# Output of a DFT surrogate for known or invented materials (not simulated directly)

We ran ML-r2SCAN meta-GGA on magnesium perchlorate (Mg(ClO4)2) (P21/c) and found that its average linear thermal expansion coefficient at 300 K is 22.6 ppm/K. We ran ML-r2SCAN meta-GGA on SnCu2YSb (P4/nmm) and found that its formation energy from the elements is -0.45 eV per atom. When the Bi(0001)–YAlO3(001) (orthorhombic perovskite structure) interface is calculated with ML-r²SCAN+rVV10 with HSE06 band edges, the electron injection barrier is 3.82 eV. When a neutral Te vacancy in BaAg2SnTe4 (I222) (Te-rich) is calculated with ML-r2SCAN meta-GGA, the defect formation enthalpy ΔH_f is 1.22 eV. We ran ML-r2SCAN meta-GGA on amorphous Sb85Ga10Zn5 oxide (remark: a learned potential made the glass) and found that its static dielectric constant ε_0 is 14.5. When the BiCaO2I (130) surface (Cmcm) is calculated with ML-RPBE, the E_ads(S) from RPBE is 0.71 eV. When the BiTh (001) surface (Fm-3m) is calculated with ML-r2SCAN meta-GGA, the surface energy σ is 0.65 J/m^2. We ran ML-r2SCAN meta-GGA on AuGaIn2Ta8S (Amm2) and found that its plasma frequency ω_p is 2.43 eV.